Estimates, from a fitted model

# ML-estimated energy of formation [eV/atom]; ML-estimated thermal conductivity κ [W/(m K)]; ML-estimated atomic volume [Å³]; ML-estimated temperature of fusion [kelvins]; ML-estimated bulk modulus [GPa]
Ga(BrO₃)₃ -0.33 1.94 14.77 563 25.8
ZnCS3 -0.33 1.66 19.49 757 29.1
Ga2O -1.1 17.5 15.35 828 64
Cu₈Cd 0.01 219 12.71 1247 127
Ca₄Y₂O₉ -3.1 3.59 13.93 1955 114
orthorhombic CeCaO₃ [Pnma, No. 62] -3.6 4.30 14.60 2204 119
BaNi₅ -0.07 26.3 15.07 1474 107
K2WCl6 -1.6 1.23 26.5 799 16.8
Yb₅Cu₃ -0.20 13.9 26.6 804 35.0
PrSc₃O₆ -3.9 3.73 12.39 2421 176
Zr0.4Sc0.5F3.5 -4.0 4.29 13.81 1266 66
S₀.₉₉Se₀.₀₁ -0.02 1.79 25.7 355 9.4
V0.75Fe0.25N1.06 -0.9 17.4 9.29 2077 256
Sr₃CdPdO₆ -2.2 1.58 14.09 1802 123
Ta0.79W0.21 -0.04 46.2 17.53 3027 216
trigonal Te₀.₉₉S₀.₀₁ [P3₁21, No. 152] -0.02 1.84 34.0 699 19.2